ML-r²SCAN gives NpPt3 (Pm-3m) a real dielectric function ε_1(633 nm) of 18.4.

ML-r²SCAN predicts that Sr3GaCo7Sn8 (R32) has a real dielectric function ε_1(633 nm) of 2.9.

ML-r²SCAN gives Hf6MnFe5 (Immm) a real dielectric function ε_1(633 nm) of 15.0.

ML-r²SCAN gives YMg6Al6 (Immm) a real dielectric function ε_1(633 nm) of -22.3.

ML-r²SCAN gives Ba3Ag (P4/mmm) a real dielectric function ε_1(633 nm) of -4.0.

ML-r²SCAN predicts that VAuGe (P3m1) has a real dielectric function ε_1(633 nm) of 7.9.

ML-r²SCAN gives Ag8Se (I4/mmm) a real dielectric function ε_1(633 nm) of -10.5.

ML-r²SCAN+rVV10 predicts that Au2In5Bi4 (P2/m) has a real dielectric function ε_1(633 nm) of -23.4.

ML-r²SCAN gives Mn3Al9Ni4 (P63/mmc) a real dielectric function ε_1(633 nm) of 1.0.

ML-r²SCAN predicts that NbVBaGa (P63mc) has a real dielectric function ε_1(633 nm) of 1.8.

ML-r²SCAN gives VNi3 (I4/mmm) a real dielectric function ε_1(633 nm) of 4.4.

ML-r²SCAN predicts that Ta3Hg8In (P3m1) has a real dielectric function ε_1(633 nm) of -1.1.

ML-r²SCAN gives HfPo (P63/mmc) a real dielectric function ε_1(633 nm) of 2.4.

ML-r²SCAN gives Sc3Al2Fe2Ge2 (I4/mmm) a real dielectric function ε_1(633 nm) of 3.2.

ML-r²SCAN gives ordered La3Al1.5Ga7.5Rh8 (R-3) a real dielectric function ε_1(633 nm) of -1.5.

ML-r²SCAN predicts that NbRhAg (P-62m) has a real dielectric function ε_1(633 nm) of 3.2.

ML-r²SCAN gives Y3Os4Si13 (Pm-3n) a real dielectric function ε_1(633 nm) of 15.0.

ML-r²SCAN gives V6RhAs (Pm-3) a real dielectric function ε_1(633 nm) of -10.6.

ML-r²SCAN predicts that VW3Cr4 (R3m) has a real dielectric function ε_1(633 nm) of 7.5.

ML-r²SCAN predicts that CdSn2Ge6As10 (R-3m) has a real dielectric function ε_1(633 nm) of 13.5.

ML-r²SCAN predicts that TiNb3 (Fm-3m) has a real dielectric function ε_1(633 nm) of -4.0.

ML-r²SCAN gives CaNi3PdB (P6/mmm) a real dielectric function ε_1(633 nm) of -3.1.

ML-r²SCAN predicts that La4Cu5Si3GePt15 (P1) has a real dielectric function ε_1(633 nm) of -2.3.

ML-r²SCAN gives Zr8PdPtAu2 (P222) a real dielectric function ε_1(633 nm) of -5.8.